Estimated by a model fitted to DFT

* I4/mcm Hf2Si(101) on Cmmm Nb5B6(010): estimated r2SCAN+rVV10 ideal work of separation 4.34 J/m^2
* Im-3m K(100) on P63/mmc TaS2(0001): estimated r2SCAN+rVV10 ideal work of separation 1.55 J/m^2
* dihafnium sulfide (0001) (P63/mmc) grown on Bi2GeTe4 (0001) (R-3m): estimated r2SCAN+rVV10 (remark: this method failed a lab check: work of separation) ideal work of separation 2.13 J/m^2
* I4/mcm Zr2Ni(211) on Fm-3m PbTe(100): estimated r2SCAN+rVV10 (remark: this method failed a lab check: work of separation) ideal work of separation 2.24 J/m^2
* P6222 TaGe2(0001) on Pm-3m SrMg(100): estimated r2SCAN+rVV10 ideal work of separation 1.99 J/m^2
* gallium arsenide (110) (F-43m) grown on rubidium oxide (110) (Fm-3m): estimated r2SCAN+rVV10 ideal work of separation 0.48 J/m^2
* Pbcn FeAl3Si2(100) on Pnma GaO2H(100): estimated r2SCAN+rVV10 (remark: this method failed a lab check: work of separation) ideal work of separation 1.18 J/m^2
* R3m MoS2(0001) on R-3m TlBiS2(0001): estimated r2SCAN+rVV10 ideal work of separation 0.25 J/m^2
* palladium monotelluride (0001) (P63/mmc) grown on Hf2Te (100) (C2/m): estimated r2SCAN+rVV10 ideal work of separation 1.93 J/m^2
* zinc (0001) (P63/mmc) grown on trititanium aluminide (10-10) (P63/mmc): estimated r2SCAN+rVV10 ideal work of separation 2.95 J/m^2
* CuPd(110) on S-ended Ti2SC(0001) (211 MAX structure): estimated r2SCAN+rVV10 (remark: this method has passed no lab check, and failed one on pairs that react) ideal work of separation 1.92 J/m^2
* Pnma Ni2Ge(001) on I4/mcm Ba3SiO5(112): estimated r2SCAN+rVV10 (remark: this method failed a lab check: work of separation) ideal work of separation 0.73 J/m^2